Estimated by a model fitted to DFT

Calculations on D0a TaNi3(001) on a monoclinic TaSb2(001) substrate with ML-r²SCAN+rVV10 yield a work of separation of 4.11 J m-2.
Calculations on rhombohedral LaAlO3(10-14) on a β-PbF2(110) substrate with ML-r²SCAN+rVV10 yield a work of separation of 1.24 J m-2.